Calculated results with some random noise added

approximate HSE06 predicts that substitutional tantalum on the hafnium sublattice next to zirconium in place of one hafnium atom in monoclinic HfO2 has a binding energy in the neutral charge state of 0.38 eV.

approximate HSE06 predicts that the Ga_As-V_As complex in zinc-blende GaAs (remark: Ga_As–v_As(-3) can rearrange into a lower defect; Ga_As–v_As can rearrange into a lower defect; v_As can rearrange into a lower defect) has a Fermi-level-dependent binding energy at the conduction band's bottom of 0.02 eV.

approximate HSE06 predicts that the first-neighbour pair formed by Hf at a site normally held by Zr and Al occupying one Zr site in baddeleyite (ZrO2) (remark: the host may rearrange around Al_Zr–Hf_Zr(+1); the host may rearrange around Al_Zr(+1)) has a binding energy (positive if they attract) (Fermi level at the host's own trapped hole's level) of -0.19 eV.

approximate HSE06 predicts that the Mg-on-Al substitution directly beside a single N atom replacing O in theta-Al2O3 in C2/m has an association energy for Mg_Al(-1) + N_O(+2) → Mg_Al–N_O(+1) of 1.33 eV.

approximate HSE06 predicts that F replacing an O atom beside Al in place of one Ga atom in crystalline InGaZnO4, with Ga and Zn ordered in rows has a binding energy of the neutral pair of -0.08 eV.

approximate HSE06 predicts that Al on Ge's site next to N on O's site in quartz-type GeO2 has a binding energy of the -1 complex of 0.17 eV.

approximate HSE06 predicts that the nearest-neighbour pair of the Li_Ga substitutional defect and the Li_Ga substitutional defect in β-Ga2O3 (remark: the host may rearrange around Li_Ga–Li_Ga(+2)) has a binding energy of the pair in charge state +2 of 1.98 eV.

approximate HSE06 gives the Hf_Al substitutional defect next to a vacancy on the La sublattice in rhombohedral LaAlO3 in R-3c (remark: the host may rearrange around Hf_Al–v_La(+2); a lower state of Hf_Al–v_La(+2) may be missing) a charge-conserving binding energy for Hf_Al(+1) + v_La(+1) → Hf_Al–v_La(+2) of 0.87 eV.

approximate HSE06 gives a nearest-neighbor pair of a Sc_Al substitution and substitutional boron on the aluminum sublattice in wurtzite AlN in P63mc a defect-pair binding energy for B_Al(0) + Sc_Al(0) + e⁻ → B_Al–Sc_Al(-1) of -0.25 eV.

approximate HSE06 gives a complex of carbon replacing a silicon atom and substitutional oxygen on the carbon sublattice in 3C-SiC a binding energy (attraction positive) for C_Si(0) + O_C(+1) → C_Si–O_C(+1) of 1.87 eV.

approximate HSE06 gives the Zn_Ga-V_Ga pair in zinc-blende GaP (remark: the host may rearrange around Zn_Ga–v_Ga(-2); Zn_Ga–v_Ga can rearrange into a lower defect; v_Ga can rearrange into a lower defect) a binding energy (attraction positive) for Zn_Ga(-1) + v_Ga(-1) → Zn_Ga–v_Ga(-2) of -0.14 eV.

approximate HSE06 predicts that Ga on Ti's site next to interstitial H in rutile TiO2 (remark: sensitive to the host's soft mode) has a binding energy associated with Ga_Ti(-1) + H_i(+1) → Ga_Ti–H_i(0) of 0.26 eV.